To the reader: each result here is what a machine-learned model estimates the named functional would give, not a calculation or measurement. Some random noise has been added.

The value we adopt for the ML-estimated HSE complex binding energy (positive if bound) for neutral defects of a pair made of substitutional Pt on the Sn site and Pt at an interstitial site (Pt(Sn)–Pt(i)) in α-SnO (P4/nmm, no. 129) is 1.04 eV.
The ML-estimated r²SCAN relaxed work of separation for Cu (001) bonded to HfO2 (-111) (baddeleyite type) with 10.3 atoms of B per square nanometre in between (remark: not checked against measurements) is 1.1 J/m².
Method: ML-estimated r²SCAN+rVV10; property: relaxed film-substrate work of separation; structure: the Nb (110)/HfO2 (101) (tetragonal zirconia type) stack with 8.9 O atoms per square nanometre between the layers (remark: this method failed a lab check: a work of adhesion's change between two substrates); value: about 1.64 J/m².
When the TiN (001)/Ti-terminated 312 MAX-structured Ti3SiC2 (0001) junction incorporating an amount of Mg equivalent to 0.55 ML (remark: this method has passed no lab check, and failed one on pairs that react) is treated with ML-estimated r²SCAN+rVV10, the relaxed work of adhesion is about 1.2 J/m².
The table lists the ML-estimated HSE attachment energy (one extra neutral interstitial joining a neutral cluster, positive if bound) for the Ta_i defect trapped by a dopant-vacancy complex of composition SeV in diamond-cubic Ge (Fd-3m) as 2.7 eV.
